Crystal	Functional	Remark	ΔVT [V]
amorphous SiO2/HfO2 stack with an oxide layer whose cations are 75% samarium and 25% gadolinium	ML-DFT-r2SCAN	a learned potential made the glass; this method failed a lab check; the HfO2 is largely crystalline	-0.490
amorphous SiO2/HfO2 stack with an oxide layer whose cations are 75% tantalum and 25% molybdenum	ML-DFT-r2SCAN	a learned potential made the glass; this method failed a lab check; the HfO2 is largely crystalline	-0.286
amorphous SiO2/HfO2 stack with an oxide layer whose cations are 75% uranium and 25% tellurium	ML-DFT-r2SCAN	a learned potential made the glass; this method failed a lab check; the HfO2 is largely crystalline	-0.391
amorphous SiO2/HfO2 with an oxide layer of 50% P and 50% Zr	ML-DFT-r2SCAN	a learned potential made the glass; this method failed a lab check; the HfO2 is largely crystalline	-0.293
amorphous SiO2/HfO2 with an oxide layer of 75% Ge and 25% Dy	ML-DFT-r2SCAN	a learned potential made the glass; this method failed a lab check; the HfO2 is largely crystalline	-0.130
amorphous SiO2/HfO2 stack with an oxide layer whose cations are 50% calcium and 50% cesium	ML-DFT-r2SCAN	a learned potential made the glass; this method failed a lab check; the HfO2 is largely crystalline	-1.590
amorphous SiO2/HfO2 stack with an oxide layer whose cations are 75% titanium and 25% technetium	ML-DFT-r2SCAN	a learned potential made the glass; this method failed a lab check; the HfO2 is largely crystalline	-0.243
amorphous SiO2/HfO2 with an oxide layer of 50% Gd and 50% V	ML-DFT-r2SCAN	a learned potential made the glass; this method failed a lab check; the HfO2 is largely crystalline	-0.259
amorphous SiO2/HfO2 stack with an oxide layer whose cations are 50% arsenic and 50% polonium	ML-DFT-r2SCAN	a learned potential made the glass; this method failed a lab check; the HfO2 is largely crystalline	-0.871
amorphous SiO2/HfO2 with an oxide layer of 75% Na and 25% Dy	ML-DFT-r2SCAN	a learned potential made the glass; this method failed a lab check; the HfO2 is largely crystalline	-1.351
amorphous SiO2/HfO2 with an oxide layer of 75% Be and 25% P	ML-DFT-r2SCAN	a learned potential made the glass; this method failed a lab check; the HfO2 is largely crystalline	0.016
amorphous SiO2/HfO2 stack with an oxide layer whose cations are 50% silver and 50% molybdenum	ML-DFT-r2SCAN	a learned potential made the glass; this method failed a lab check; the HfO2 is largely crystalline	-0.678